Estimates, from a fitted model

# ML-estimated melting point T_m [kelvin]; ML-estimated incompressibility [GPa]; ML-estimated thermal conductivity [W m⁻¹ K⁻¹]; ML-estimated heat of formation [eV/at.]; ML-estimated volume per atom [Å³]
Mn₄Ta₆TeS₁₈ is 1378 49.1 2.33 -1.07 20.1
Eu₂Cs₃Cl₉ is 896 15.0 0.98 -2.42 32.9
Si₂NBr₅ is 374 9.8 1.31 -1.02 31.0
Y26Mn8In9 is 1385 60 1.72 -0.37 26.8
BaCs₄GeF₁₀ is 982 27.6 0.61 -3.22 21.5
Ir₇Si₃ is 1932 291 8.9 -0.49 13.54
Nb2Ni is 1752 203 12.9 -0.15 15.61
LaTeI is 1430 31.5 0.97 -1.76 37.4
TbSbO₄ is 2023 158 4.97 -2.68 12.89
CoGd is 1307 65 12.8 -0.17 20.1
YSeCl is 1501 30.5 3.45 -2.35 28.2
AlGe [Pm-3m] is 708 69 39.8 0.01 18.81
LaK₃Cl₆ is 939 17.4 1.04 -2.43 32.2
WSn₅Ta₃La₂ is 1793 103 3.33 -0.40 22.8
Ge₂Se is 883 36.7 4.52 -0.19 22.9
RhPt₃ is 1902 265 60 0.01 14.68